Estimates, from a fitted model

Columns: ML-estimated H_V [GPa]; ML-estimated formation enthalpy per atom [eV/atom]; ML-estimated thermal conductivity k [W/mK]; ML-estimated melting point [K]
Co0.4Fe0.6Sn = 5.6 -0.08 7.8 1205
AlVAs [Cmcm] = 5.1 -0.48 7.2 1706
ZnGa4As4S = 5.8 -0.52 6.9 1443
Na4.75Rb0.25ReO6 = 3.3 -1.90 2.2 1224
Y0.8Ho0.2MnNi4 = 5.6 -0.32 17 1506
Sc2Pd4Hg2B = 4.9 -0.69 19 1368
TaNbMo0.9Os0.1W [Im-3m] = 5.1 -0.14 90 2657
SiBNb [Cmcm] = 18 -0.70 36 2425
CrPtNi = 2.9 -0.15 27 1712
Rb12Bi3As10Se22 = 0.9 -0.69 0.45 837
Ti2Al0.4Sn0.6C = 4.0 -0.79 32 2246
Y6MgAl7Co2Ge4 = 6.8 -0.73 8 1642
KGe2AsSe6 = 1.4 -0.47 0.71 771
Nb0.522Mo0.4077Ni0.0453Co2.025 = 10 -0.12 16 1653
SnRhMg = 4.6 -0.56 30 1389
P0.99Rh0.064Pd0.016Se2 = 1.4 -0.17 2.3 719